Surrogate-model predictions (not simulated directly)

ML-r2SCAN meta-GGA run on V2Rh3Sn in Cmmm finished: spin polarisation of the current = -3 %
ML-r²SCAN+U run on BaYCu2BiSe2O11 in P4mm finished: TD derived from the average phonon frequency = 610 K